Estimates, from a fitted model

The ML-estimated elastic constant C11 of CaNi5 is generally given as 194 GPa.
Among its properties, Rb3Sb2 has an ML-estimated melting point of 946 K.
Table 1. Selected properties of Cs2LiNb(CN)6. ML-estimated highest phonon frequency: 2289 cm⁻¹
Pd2ZnGe2O7 features an ML-estimated static permittivity of 4.54.
Properties of RbCl0.03Br0.97 (Fm-3m)
ML-estimated a-axis lattice constant: 7.56 Å
The standard ML-estimated band gap of Na2ZnSn3Se8 is 1.4 electron volts.
The ML-estimated highest Raman-active frequency of GdCr3(BS3)4 equals 919 cm⁻¹.
"Al4VGaO10","ML-estimated elastic constant C44","88 GPa"
Update: hexagonal ZnGaNi (No. 194) ML-estimated lattice parameter c is 6.46 Å.
For comparison, Sn2W has an ML-estimated characteristic Debye temperature of 366 K.
Moreover, V4Co3C20 has an ML-estimated characteristic Debye temperature of 518 K.
# room-temperature ML-estimated ionization potential for RbSn2Cl9
value = '8.44 eV'